ML estimates for materials that may not exist (not calculations)

Compound & Theory & Remark & Effective work function [eV] \\
\hline
crystalline V3MoN4 on amorphous HfO2 with 7 O/nm² between them & ML-r²SCAN & a learned potential made the glass; this method failed a lab check & 5.57 \\
a-Al2O3 with a TcTa metal gate & ML-r²SCAN & a learned potential made the glass; this method failed a lab check & 3.99 \\
Ta3Pt on amorphous HfSiO4 & ML-r²SCAN & a learned potential made the glass; this method failed a lab check & 4.20 \\
CrSi3 on amorphous Al2O3 with 7 O/nm² between them & ML-r²SCAN & a learned potential made the glass; this method failed a lab check & 4.47 \\
a-Al2O3 with a crystalline Pt3Mo metal gate, interfacial oxygen 7 nm⁻² & ML-r²SCAN & a learned potential made the glass; this method failed a lab check & 6.32 \\
a-Al2O3 with a crystalline Nb3Ru metal gate & ML-r²SCAN & a learned potential made the glass; this method failed a lab check & 4.10 \\
a-Al2O3 with a Sn3Pt metal gate, interfacial oxygen 4.5 nm⁻² & ML-r²SCAN & a learned potential made the glass; this method failed a lab check & 4.98 \\
largely disordered Y3Rh on amorphous Al2O3 with 2 O/nm² between them & ML-r²SCAN & a learned potential made the glass; this method failed a lab check & 3.25 \\
a-ZrO2 with a Nb3Sb metal gate & ML-r²SCAN & a learned potential made the glass; this method failed a lab check & 4.05 \\
a-Al2O3 with a HfTl metal gate & ML-r²SCAN & a learned potential made the glass; this method failed a lab check & 3.90 \\
Rh3Fe on amorphous HfO2 & ML-r²SCAN & a learned potential made the glass; this method failed a lab check & 4.59 \\
crystalline Y on amorphous ZrO2 & ML-r²SCAN & a learned potential made the glass; this method failed a lab check & 3.51 \\
a-Al2O3 with a crystalline Zr3AlC4 metal gate & ML-r²SCAN & a learned potential made the glass; this method failed a lab check & 3.54 \\
a-Al2O3 with a Mo3Ti metal gate & ML-r²SCAN & a learned potential made the glass; this method failed a lab check & 3.91 \\
a-HfSiO4 with a crystalline Nb3TiC4 metal gate & ML-r²SCAN & a learned potential made the glass; this method failed a lab check & 4.49 \\
a-Al2O3 with a largely disordered ZrPt metal gate, interfacial oxygen 4.5 nm⁻² & ML-r²SCAN & a learned potential made the glass; this method failed a lab check & 3.97 \\
a-SiO2 with a V3Sc metal gate & ML-r²SCAN & a learned potential made the glass; this method failed a lab check & 3.40 \\
a-Al2O3 with an OsPt metal gate & ML-r²SCAN & a learned potential made the glass; this method failed a lab check & 5.09 \\
a-HfSiO4 with a Pd3Ta metal gate & ML-r²SCAN & a learned potential made the glass; this method failed a lab check & 4.57 \\
a-HfO2 with a Bi3W metal gate & ML-r²SCAN & a learned potential made the glass; this method failed a lab check & 4.34 \\
OsTa on amorphous ZrO2 with 2 O/nm² between them & ML-r²SCAN & a learned potential made the glass; this method failed a lab check & 4.11 \\
crystalline TiMoN2 on amorphous HfO2 & ML-r²SCAN & a learned potential made the glass; this method failed a lab check & 3.82 \\
a-HfO2 with a crystalline IrC metal gate, interfacial oxygen 2 nm⁻² & ML-r²SCAN & a learned potential made the glass; this method failed a lab check & 4.98 \\
RuMo on amorphous SiO2 & ML-r²SCAN & a learned potential made the glass; this method failed a lab check & 4.12 \\
HfPd on amorphous HfO2 & ML-r²SCAN & a learned potential made the glass; this method failed a lab check & 3.59 \\
a-Al2O3 with a BiCd metal gate & ML-r²SCAN & a learned potential made the glass; this method failed a lab check & 4.08 \\
a-ZrO2 with a Zr3In metal gate & ML-r²SCAN & a learned potential made the glass; this method failed a lab check & 3.69 \\
a-HfO2 with a W3Ta metal gate, interfacial oxygen 7 nm⁻² & ML-r²SCAN & a learned potential made the glass; this method failed a lab check & 4.13 \\
a-ZrO2 with a crystalline Ta3YN4 metal gate & ML-r²SCAN & a learned potential made the glass; this method failed a lab check & 3.68 \\
a-HfO2 with a Cr3Au metal gate & ML-r²SCAN & a learned potential made the glass; this method failed a lab check & 4.08 \\
a-Al2O3 with a largely disordered LaTc metal gate, interfacial oxygen 2 nm⁻² & ML-r²SCAN & a learned potential made the glass; this method failed a lab check & 3.02 \\
a-ZrO2 with a Ge3Be metal gate & ML-r²SCAN & a learned potential made the glass; this method failed a lab check & 3.91 \\